formula & symmetry & theory & ε″ (interband, 1.25 eV) \\
\hline
SrCu$_2$SnSi & I4mm & ML-DFT-r2SCAN & 8.6 \\
Zr$_4$Sc$_3$Zn$_{12}$Ni$_2$Sn$_3$Pd$_3$ & P1 & ML-DFT-r2SCAN & 30.9 \\
CaY$_4$IrAu$_4$ & Amm2 & ML-r2SCAN+rVV10 & 25.5 \\
Si$_6$ZnAs & P-6m2 & ML-DFT-r2SCAN & 3.10 \\
Ta4Ru5Ga & Pbca & ML-DFT-r2SCAN & 24.5 \\
Mn$_{11}$Zn$_9$IrPt$_3$ & P2$_1$ & ML-DFT-r2SCAN & 33.9 \\
V$_4$MoIn$_5$ & P4/mmm & ML-DFT-r2SCAN & 24.5 \\
TiPt$_9$Ga$_2$ & P4/mmm & ML-DFT-r2SCAN & 32.7 \\
AuVCu$_4$ & Immm & ML-DFT-r2SCAN & 35.1 \\
Ca$_3$GaNi$_4$Cl$_4$ & P4$_2$/mcm & ML-DFT-r2SCAN & 9.6 \\
Ba$_2$Lu$_2$Ge$_2$Se & I4/mmm & ML-DFT-r2SCAN & 11.3 \\
LaCu$_4$Al & Cmmm & ML-DFT-r2SCAN & 26.0 \\
Ca$_3$Hf$_3$Ga$_2$Ag$_2$Mo$_2$ & R-3m & ML-DFT-r2SCAN & 26.6 \\
Ta$_4$Cu$_3$Si$_4$RuRh$_4$ & Cm & ML-DFT-r2SCAN & 26.1 \\
Pd$_5$AuGa$_6$ & Cmmm & ML-DFT-r2SCAN & 11.2 \\
Ag6Ge7Sb7Te6As2 & R-3 & ML-DFT-r2SCAN & 20.5 \\
GdTm7Ga12Si4 & Pmm2 & ML-DFT-r2SCAN & 24.6 \\
La$_3$Zn$_9$Al$_2$ & Immm & ML-r2SCAN+rVV10 & 37.1 \\
Nb$_{12}$V$_3$CuC$_{11}$ & P1 & ML-DFT-r2SCAN & 35.1 \\
Y$_2$HfRhGa$_3$Si$_2$ & Amm2 & ML-DFT-r2SCAN & 21.2 \\
TiGeSb & P4/nmm & ML-DFT-r2SCAN & 15.7 \\
Sr2IrSi2 & P4/mbm & ML-DFT-r2SCAN & 12.2 \\
Ga$_6$Li$_2$ON & Fm-3m & ML-DFT-r2SCAN & 30.4 \\
ScTa2B6 & P6/mmm & ML-DFT-r2SCAN & 18.7 \\
Sr2Ni2Rh & Immm & ML-DFT-r2SCAN & 20.7 \\
NaNi$_6$Ge$_4$ & R-3m & ML-DFT-r2SCAN & 27.9 \\
La$_2$Pd$_4$SnP$_3$ & P-4m2 & ML-DFT-r2SCAN & 17.0 \\
Hf2RhLi & P4/mmm & ML-DFT-r2SCAN & 27.3 \\
ScRh$_6$Sb$_4$ & P-6m2 & ML-DFT-r2SCAN & 22.5 \\
YScGa$_3$Si$_2$ & Cm & ML-DFT-r2SCAN & 35.3 \\
ScY2Fe2 & P4/mbm & ML-DFT-r2SCAN & 29.9 \\
Ti$_3$Pd$_2$Al$_3$ & Pmmm & ML-DFT-r2SCAN & 31.9 \\